Surrogate-model predictions

crystal, system, theory, "energy lowering upon pairing, W_Hf(+1) + W_Hf(+2) → W_Hf–W_Hf(+3) [eV]"
monoclinic HfO2, W on the Hf site next to W substituting for Hf, surrogate HSE06, -0.14